Estimated by a model fitted to DFT

At the ML-predicted r2SCAN+rVV10 level, BaPbO₃(121) (Imma) covered by LiI(110) (Fm3̄m) shows a work of separation W_sep of 0.76 J/m².

At the ML-predicted r2SCAN+rVV10 level, YSi₂(001) (I4₁/amd) covered by Sn(110) (I4₁/amd) shows a work of separation W_sep of 1.48 J/m².

According to ML-predicted r2SCAN+rVV10, W(110) (Im3̄m) covered by Ti₂AlN(0001) (P6₃/mmc) has a work of separation W_sep of 6.04 J/m².

According to ML-predicted r2SCAN+rVV10, Pt₅Se₄(001) (P2₁/c) covered by NbP(001) (I4₁md) has a work of separation W_sep of 3.01 J/m².

According to ML-predicted r2SCAN+rVV10, Pm-3n W(110) on Fm-3m BaF2(110) (remark: this method failed a lab check: work of separation) has a work of separation W_sep of 0.84 J/m².

At the ML-predicted r2SCAN+rVV10 level, ZrN(100) (Fm3̄m) covered by TaSb₂(201̄) (C2/m) shows a work of separation W_sep of 1.59 J/m².

At the ML-predicted r2SCAN+rVV10 level, Pnma Co2Si(100) on P-62m Pt2Ge(10-10) shows a work of separation W_sep of 4.34 J/m².

According to ML-predicted r2SCAN+rVV10, NiPS₃(001) (C2/m) covered by SrTl(110) (Pm3̄m) (remark: this method failed a lab check: work of separation) has a work of separation W_sep of 0.79 J/m².

At the ML-predicted r2SCAN+rVV10 level, Cu₃Al(001) (Pmmn) covered by TiRu(100) (Pm3̄m) shows a work of separation W_sep of 3.76 J/m².

According to ML-predicted r2SCAN+rVV10, Pt₃Si(101̄) (C2/m) covered by SrTl(110) (Pm3̄m) has a work of separation W_sep of 2.52 J/m².

At the ML-predicted r2SCAN+rVV10 level, BaH₂(100) (Pnma) covered by MoSi₂(101) (I4/mmm) (remark: this method failed a lab check: work of separation) shows a work of separation W_sep of 1.48 J/m².

At the ML-predicted r2SCAN+rVV10 level, Pt(111) on a K-ended KMgF₃(001) substrate (remark: this method failed a lab check: a work of adhesion's change between two substrates) shows a work of separation W_sep of 0.38 J/m².